A fitted model's guesses for materials that may not exist.

[ML-r²SCAN] Pt2Ga2ZnAl (#123): isochoric specific heat at 298 K = 0.227 J/(g K)